The numbers that follow are not calculations or measurements: all are machine-learned estimates of what the specified method would give. Some random noise has been added.

For the Pt (fcc)/Si(111) heterointerface hosting substitutional B on the Si site (remark: an idealized interface), ML-predicted r2SCAN gives the segregation energy (final minus initial energy as the dopant leaves the semiconductor interior for the best interface site) as -0.60 eV.
Checked the ML-predicted HSE06 interstitial binding energy (relative to the existing neutral cluster and a distant neutral interstitial, positive if bound) for the Co_i defect attached to a monovacancy with one N substituted in its first shell in Si (Fd-3m) and got about 3.5 eV.
The ML-predicted r2SCAN+rVV10 result for the relaxed work of separation (impurity left on the energetically preferred surface) of TiN(001) bonded to TaN-ended Ta2N(11-21) (ε-Fe2N structure) with O at an areal density of 6.9 nm^-2 in between (remark: this method has passed no lab check, and failed one on pairs that react) is 1.5 J/m2.
Density functional theory with ML-predicted HSE06 puts the pair binding energy (neutral charge states, negative if unbound) for the centre in orthorhombic Si2N2O resulting from the capture of an extra H atom between lattice sites by a vacant N site at 3.7 eV.
The predicted dopant segregation energy (best interface site relative to the semiconductor interior, negative if the interface is preferred) for an interface between Cu and Si(110) containing the Ni interstitial (remark: an idealized interface), using ML-predicted r2SCAN, is -1.41 eV.
Question: For an extra Zn atom between lattice sites at the plane of contact between BaSi6 and Si(001) (remark: an idealized interface), what is the energy of segregation (dopant at the optimal interface site minus dopant in the semiconductor) in ML-predicted r2SCAN? Answer: -1.8 eV.
ML-predicted HSE06 | an extra Mn atom between lattice sites directly beside vanadium at an interstitial site in germanium | defect binding energy (pair and separate parts all uncharged, positive means bound) | 2.4 eV
Property: defect-pair binding energy (all species neutral, positive for attraction); system: interstitial O and one F atom in place of a host O atom side by side in fluorite CeO2; ML-predicted HSE06 value: about 1.9 eV.
With the ML-predicted HSE06 functional, the interstitial detachment energy (cost of moving the added interstitial far from the cluster, all species neutral) for a single Sc interstitial trapped by the In2V complex in silicon works out to about 2.3 eV.
ML-predicted HSE06 | one N atom in place of a host O atom directly beside Zr substituting for Ge in GeO2 (P42/mnm) | pair dissociation energy (energy needed to split the neutral pair into isolated neutral defects) | -0.5 eV
In ML-predicted r2SCAN, the dopant segregation energy (best interface site relative to the semiconductor interior, negative if the interface is preferred) associated with an interface between Cd (hcp) and Si(110) containing one Ni atom in an interstitial position (remark: an idealized interface) is -0.5 eV.
